Surrogate-model predictions for possibly hypothetical materials (not first-principles results).

| Formula | Symmetry | Method | Absorption coefficient at 589 nm from direct transitions [per μm] |
|---|---|---|---|
| KCaScCl6 | P-31c | ML-r2SCAN+rVV10 shifted to the HSE06 gap | 0.0 |
| BeAl16Zn7Ge8Se48 | Pnma | ML-r2SCAN shifted to the HSE06 gap + spin-orbit coupling | 0.4 |
| K4AgY3F12 | Im-3m | ML-r2SCAN shifted to the HSE06 gap | 0.0 |
| Ba2Ga6O11 | Pnnm | ML-r2SCAN shifted to the HSE06 gap | 0.0 |
| FrLuSe2 | R-3m | ML-r2SCAN+rVV10 shifted to the HSE06 gap | 0.0 |
| CaIn2I8 | P-1 | ML-r2SCAN shifted to the HSE06 gap + spin-orbit coupling | 0.0 |
| ordered Ca0.8Sr0.2H2 | R-3m | ML-r2SCAN shifted to the HSE06 gap | 0.0 |
| C8H8TbF6N4P | P-1 | ML-r2SCAN+rVV10 shifted to the HSE06 gap | 0.0 |
| Mg3HfO5 | P2_1/c | ML-r2SCAN shifted to the HSE06 gap | 0.0 |
| Sr2ZnAs2 | Cmc2_1 | ML-r2SCAN+rVV10 shifted to the HSE06 gap | 6.4 |
| RhAsSe | P2_13 | ML-r2SCAN shifted to the HSE06 gap | 10.0 |
| BiTa3O9 | P2_1/m | ML-r2SCAN shifted to the HSE06 gap | 0.0 |